formula	space group	method	phonon-limited resistivity at 300 K [μΩ cm]
Al3C	P1	ML-GGA-PBEsol	15.1
Mg2Ga6Al	C2/m	ML-PBEsol+SOC	14.5
WRu6Si	Imm2	ML-GGA-PBEsol	34.6
SrTi7Al6InPd2	P6_3/mmc	ML-r²SCAN	93
Si3Sn2Ge2Se3	Fm-3m	ML-GGA-PBEsol	50
V2WOs	Fm-3m	ML-r²SCAN	10.3
Hf4Th3ZnSn2C3	Cmcm	ML-GGA-PBEsol	53
In8GaBi2	Immm	ML-r²SCAN	37.9
Y2RhAs2	P6_3/mmc	ML-r²SCAN	62
VFe6Ge	R-3m	ML-r²SCAN	37.0
BaNiAlSi2	Pnma	ML-PBEsol+SOC	38.2
Pt2CuAg	C2	ML-r²SCAN	6.6
La2IrFe	Fm-3m	ML-r²SCAN	52
Ca3NiSi3	C2/m	ML-r²SCAN	43.5
ScPd2Al	Fm-3m	ML-r²SCAN	19.0
CrFe2Co	C2/m	ML-r²SCAN	23.6
NaLiAl12	Immm	ML-r²SCAN	9.2
CdIn6SbO12	R-3	ML-r²SCAN	22.5
TiMo3Cl4	Pmm2	ML-r²SCAN	109
YSb3S4	Pm-3n	ML-r²SCAN	74
Fe4SnGe	P1	ML-GGA-PBEsol	50
BaSi6	Cmcm	ML-r²SCAN	29.5
Y8AsTe3S3	R-3m	ML-r²SCAN	74
SnSiSe	P4/nmm	ML-GGA-PBEsol	30.8